{"compound": "CuNiAlO3", "space_group": "R3m", "system": "(11-20) surface", "method": "ML-DFT (r2SCAN)", "γ_surf [J/m2]": 1.5}
{"compound": "HfInCu2", "space_group": "Fm-3m", "method": "ML-DFT (r2SCAN)", "predicted E_gap [eV]": 0.0}
{"compound": "Mn2VO2(AsO4)2", "space_group": "P2_1", "method": "ML-r2SCAN+U and HSE06", "high-frequency dielectric constant ε∞": 4.0}
{"compound": "Ni3AgGa3Ge2", "space_group": "P-62m", "method": "ML-DFT (r2SCAN)", "shear modulus [GPa]": 43}
{"compound": "Ca5Sb2Se2", "space_group": "Cmce", "method": "ML-r2SCAN+rVV10", "mh* [m₀]": 0.4}
{"compound": "Sr2Ca3Bi4", "space_group": "Cmce", "method": "ML-r2SCAN+rVV10", "predicted E_gap [eV]": 0.0}
{"compound": "sulfur in rhodium at 700 K", "method": "ML-DFT (r2SCAN)", "intergranular segregation free energy [eV]": -1.5}
{"compound": "amorphous (In2O3)0.8(Al2O3)0.12(Ga2O3)0.08", "method": "ML-DFT (r2SCAN)", "remark": "a learned potential made the glass", "εs": 15}
{"compound": "AgBi2Se3I", "space_group": "P21/m", "method": "ML-r2SCAN+rVV10", "remark": "without LO-TO splitting", "ω_max(Γ) [cm^-1]": 182}
{"compound": "amorphous SiO2–HfO2 dielectric stack incorporating a layer of Gd–Nd–O with cation fractions of 75% Gd and 25% Nd", "method": "ML-DFT (r2SCAN)", "remark": "a learned potential made the glass; this method failed a lab check; the HfO2 is largely crystalline", "shift in threshold voltage [V]": -0.48}
{"compound": "RbMgAlS3", "space_group": "Cmcm", "system": "native Al interstitial (Al_i)", "method": "ML-r2SCAN with HSE06 band edges", "remark": "further charges may be stable", "trap level Et − Ev (+1/0) [eV]": 3.2}
{"compound": "Ag2InBS4", "space_group": "I-4", "system": "Cl at the S position (Cl_S), growth conditions most conducive to defect formation", "method": "ML-r2SCAN with HSE06 band edges", "remark": "further charges may be stable", "formation energy with the Fermi level at midgap [eV]": 1.0}